Estimates for ideal, clean interfaces

| compound | functional | remark | work of separation [J/m²] |
|---|---|---|---|
| P-3m1 Ta2C(10-10) on Fm-3m Cu(110) | ML-predicted r2SCAN+rVV10 | - | 3.9 |
| monoclinic CuAl (10-1)/hexagonal CdS (10-10) | ML-predicted r2SCAN+rVV10 | this method failed a lab check: work of separation | 1.1 |
| TiAl-terminated Ti3AlC (001)/Cu3Au (111) interface | ML-predicted r2SCAN+rVV10 | this method has passed no lab check, and failed one on pairs that react | 3 |
| rutile RuO2 (110)/trigonal CaMg2N2 (0001) | ML-predicted r2SCAN+rVV10 | this method failed a lab check: work of separation | 1.5 |
| monoclinic MoO2 (10-1)/orthorhombic Ta3N5 (001) | ML-predicted r2SCAN+rVV10 | this method failed a lab check: work of separation | 1.3 |
| trigonal Ta2C (01-11)/antiperovskite Ti3AlN (110) | ML-predicted r2SCAN+rVV10 | - | 4.1 |
| β′-NbRu (101)/trigonal SnS2 (0001) | ML-predicted r2SCAN+rVV10 | this method failed a lab check: work of separation | 3.3 |
| tetragonal TiAl3 (101)/orthorhombic K2Se3 (110) | ML-predicted r2SCAN+rVV10 | this method failed a lab check: work of separation | 1.8 |
| hexagonal PtSb (10-10)/cubic NaCl (100) | ML-predicted r2SCAN+rVV10 | this method failed a lab check: work of separation | 0.2 |
| cubic C (100)/scheelite-type CaZnF4 (001) | ML-predicted r2SCAN+rVV10 | - | 0.4 |
| cubic BP (110)/tetragonal K2UO4 (001) | ML-predicted r2SCAN+rVV10 | - | 0.4 |
| L10 MnPt (101)/trigonal SnS2 (0001) | ML-predicted r2SCAN+rVV10 | this method failed a lab check: work of separation | 1.4 |
| fcc Co (100)/rhombohedral Ni3Se2 (11-20) | ML-predicted r2SCAN+rVV10 | - | 3.2 |
| Ni2B (112)/K (110) interface | ML-predicted r2SCAN+rVV10 | this method has passed no lab check, and failed one on pairs that react | 1.4 |
| V2C (110)/Sb (0001) interface | ML-predicted r2SCAN+rVV10 | this method has passed no lab check, and failed one on pairs that react | 2 |
| hexagonal Zr (0001)/β-Mo2N (101) | ML-predicted r2SCAN+rVV10 | - | 4.5 |